Output of a DFT surrogate for materials that may not exist (not calculations).

| Crystal | Space group | Case | Method | Isotopically pure lattice thermal conductivity [W/(m K)] |
|---|---|---|---|---|
| Cr₂S₄Zn | Fd3̄m | at T = 300 K | ML-r2SCAN | 23 |